Estimates, from a fitted model

For each compound: ML-estimated thermal conductivity [W/(m K)]; ML-estimated bulk modulus [GPa]; ML-estimated highest Γ-point phonon frequency [cm⁻¹]
Ca1.008Mg0.984Fe0.005Mn0.0012Zn0.0018C2O6: 5.6 100 1475
orthorhombic CsAgSe (Pnma): 0.51 17 178
Zn0.97Be0.03Se: 9 66 328
TaI5: 0.69 11 214
MgSnP2: 7.8 63 370
In0.8Al0.2Se: 2.1 30 358
cubic Cu3NbS3.73Se0.27 (P-43m): 3.3 45 430
SrCrF2: 3.6 67 362